Estimates, from a fitted model

Each compound, then its ML-estimated lattice thermal conductivity κ_L [W/(m K)]
Y2Co12Ir7 (P63/m) | 5.7
Al₄Se₃ (Pnnm) | 2.9
K2Zn4Si3Se2S9 | 1.6
AlCoSn | 4.5
Fe₂NbSb | 5.3
Yb₀.₉₄Fe₄Sb₁₂.₀₂Sn₀.₀₅ | 1.2
Al₂N₄Sr₃ | 3.2
Mo₂PdS₄ (C2/m) | 5.8
Mg2GeS4 | 3.3
Fe2NiP0.6Nb1.4O8 | 3.8
MnGaPd | 3.5
Sr2Ag2H | 1.8
Rh₂Sb₂Tb | 2.8
TaGeRu2 | 6.2
Na2Al2SiS6 | 1.7
Ag₅Ba₂Te₆Tl | 0.32
SrZr₀.₀₅Fe₁.₉₅As₂ | 3.6
Ag₂HfHgTe₄ | 0.39
La₀.₈₉Fe₀.₂Co₃.₈Sb₁₂.₀₂ (Im3̄) | 2.2
Cr₃GeP₃Se₉ | 2.3